# ML estimates for known or invented materials (not first-principles results)

[ML-r2SCAN] Ca3Ag4Si3 (Pmc21), (100) surface: adsorption energy of F by r2SCAN = -2.7 eV
[ML-r2SCAN] Co9Ge4B2 (I-42m), (001)-oriented surface: adsorption energy of CO by r2SCAN = -1.7 eV
[ML-r2SCAN] VNi5Zn4 (P4/mmm), (115)-oriented surface: adsorption energy of H by r2SCAN = -0.9 eV
[an ML model of the study of adsorption in HSE06 (starting from r2SCAN's structures)] Hf4C3S (Pm), (111)-oriented surface: adsorption energy of H by HSE06 = -0.5 eV
[ML-RPBE] La2YScGe4Ru2 (R3m), (11-20) surface: adsorption energy of H by RPBE = -0.6 eV
[ML-RPBE] CeLi3Te3 (R-3), (11-23) surface: adsorption energy of H by RPBE = 0.6 eV
[ML-r2SCAN] ZrTi2O6 (C2/m), (20-1)-oriented surface: adsorption energy of N by r2SCAN = 2.6 eV
[ML-r2SCAN] LaCeNb2O8 (I41/amd), (100)-oriented surface: adsorption energy of Cl by r2SCAN = -1.5 eV
[ML-RPBE] YZr23In12Cu3 (P3m1), (10-12)-oriented surface: adsorption energy of S by RPBE = -3.4 eV
[ML-RPBE] CuSn2SeS3 (R-3m), (11-23)-oriented surface: adsorption energy of O by RPBE = 1.5 eV
[an ML model of the study of adsorption in HSE06 (starting from r2SCAN's structures)] Mn3Ti5N5 (P4/mmm), (101)-oriented surface: adsorption energy of O by HSE06 = -1.6 eV
[ML-r2SCAN] Zr3Sc3Ga2O (Fm-3m), (100)-oriented surface: adsorption energy of NH3 by r2SCAN = -1.3 eV
[ML-r2SCAN] La2Rh (R-3m), (0001)-oriented surface: adsorption energy of H by r2SCAN = -0.7 eV
[ML-r2SCAN] Ti2GeC (P63/mmc), (10-10)-oriented surface: adsorption energy of H by r2SCAN = 0.1 eV
[ML-BEEF-vdW, on RPBE's structures] La4Ni2O9 (P42/nnm), (113)-oriented surface: adsorption energy of OOH by BEEF-vdW = 3.2 eV
[ML-RPBE] Mg7Zr8ScIr8 (P-4m2), (101)-oriented surface: adsorption energy of CO by RPBE = -2.0 eV